Estimated by a model fitted to DFT

nickel(001) on Ti-terminated titanium silicon carbide (0001) (312 MAX type)
functional: estimated r²SCAN+rVV10
remark: this method has passed no lab check, and failed one on pairs that react
work of separation: 5.32 J/m²

Pnma nickel monosilicide (001)/Fm-3m rubidium bromide (100) stack
functional: estimated r²SCAN+rVV10
remark: this method failed a lab check: work of separation
work of separation: 0.4 J/m²

P6_3/mmc ruthenium(0001)/P6_3/mmc beryllium(0001) stack
functional: estimated r²SCAN+rVV10
work of separation: 4.81 J/m²

Fm-3m PtSn2(110)/P2_1/c Pt5Se4(001) stack
functional: estimated r²SCAN+rVV10
work of separation: 1.31 J/m²

Pnma BaCu2S2(001)/Fm-3m lithium telluride (111) stack
functional: estimated r²SCAN+rVV10
work of separation: 0.65 J/m²

Pm-3m TbMg(100) on Pm-3m TmAu(100)
functional: estimated r²SCAN+rVV10
work of separation: 2.77 J/m²

P6_3/mmc Nb4AlC3(0001)/F-43m cadmium sulfide (111)A stack
functional: estimated r²SCAN+rVV10
remark: this method failed a lab check: work of separation
work of separation: 2.9 J/m²

Cc gallium(III) selenide (010)/P-62m sodium peroxide (10-10) stack
functional: estimated r²SCAN+rVV10
work of separation: 1.06 J/m²

P2_1/m hexaindium heptasulfide (101)/P-3m1 praseodymium oxysulfide (0001) stack
functional: estimated r²SCAN+rVV10
work of separation: 0.61 J/m²

Pm-3m LaCd(110)/Pm-3m YPt3(110) stack
functional: estimated r²SCAN+rVV10
work of separation: 4.33 J/m²

R-3m Ca2AsI(0001)/R-3 manganese titanate (0001) stack
functional: estimated r²SCAN+rVV10
work of separation: 0.29 J/m²

Pm-3m PdCu3(110)/P4_2/mnm iridium oxide (100) stack
functional: estimated r²SCAN+rVV10
work of separation: 2.37 J/m²

Fd-3m ZrMo2(110) on P6/mmm NbAu2(10-10)
functional: estimated r²SCAN+rVV10
work of separation: 4.81 J/m²

Fd-3m LaRu2(100)/R-3c lanthanum aluminate (01-12) stack
functional: estimated r²SCAN+rVV10
remark: this method failed a lab check: work of separation
work of separation: 3.05 J/m²

Pm-3m Ti3AlN(100)/Fm-3m lanthanum monosulfide (100) stack
functional: estimated r²SCAN+rVV10
work of separation: 1.88 J/m²

silver(001) on vanadium nitride (001) (rock salt type)
functional: estimated r²SCAN+rVV10
remark: this method has passed no lab check, and failed one on pairs that react
work of separation: 1.4 J/m²

Pm-3m HfIr3(100)/Fd-3m HfMo2(100) stack
functional: estimated r²SCAN+rVV10
work of separation: 6.26 J/m²

Im-3m vanadium(110)/P6_3mc gallium nitride (11-20) stack
functional: estimated r²SCAN+rVV10
remark: this method failed a lab check: work of separation
work of separation: 3.54 J/m²

P6_3/mmc zinc(0001)/F-43m gallium arsenide (111)A stack
functional: estimated r²SCAN+rVV10
remark: this method failed a lab check: work of separation
work of separation: 0.95 J/m²

P-3m1 Ag2BaS2(0001)/Fm-3m strontium oxide (100) stack
functional: estimated r²SCAN+rVV10
work of separation: 0.91 J/m²

F-43m indium phosphide (100)/Cmcm tin selenide (010) stack
functional: estimated r²SCAN+rVV10
work of separation: 0.55 J/m²

R-3m Al4C3(0001) on R-3m CdCl2(0001)
functional: estimated r²SCAN+rVV10
work of separation: 0.27 J/m²

CuAu(101) on ceria(111) (fluorite type)
functional: estimated r²SCAN+rVV10
remark: this method failed a lab check: a work of adhesion's change between two substrates
work of separation: 1.03 J/m²

P-3m1 Pr2O3(0001) on Pmc21 ScAlN2(010) [wurtzite (10-10)]
functional: estimated r²SCAN+rVV10
work of separation: 1.77 J/m²

Pbam Y4C5(100)/Pnma diniobium carbide (011) stack
functional: estimated r²SCAN+rVV10
work of separation: 1.77 J/m²

R-3m Bi2Te3(0001) on R-3m KErS2(10-14)
functional: estimated r²SCAN+rVV10
work of separation: 0.31 J/m²

Fd-3m LiGa(110)/R-3m KSmS2(10-14) stack
functional: estimated r²SCAN+rVV10
remark: this method failed a lab check: work of separation
work of separation: 0.64 J/m²

Cmcm nickel monoboride (010)/P4_2/mnm tin dioxide (110) stack
functional: estimated r²SCAN+rVV10
remark: this method failed a lab check: work of separation
work of separation: 1.26 J/m²

Pnnm NiSb2(110) on Pm-3m HoHg(110)
functional: estimated r²SCAN+rVV10
work of separation: 2.26 J/m²

La(111) on B-ended HfB2(0001) (aluminium diboride structure)
functional: estimated r²SCAN+rVV10
remark: this method has passed no lab check, and failed one on pairs that react
work of separation: 4.67 J/m²

Fm-3m palladium(110)/Fm-3m thorium monophosphide (100) stack
functional: estimated r²SCAN+rVV10
work of separation: 3.41 J/m²

P42/mbc SeO2(100) on R-3 ZnGeO3(0001)
functional: estimated r²SCAN+rVV10
work of separation: 0.42 J/m²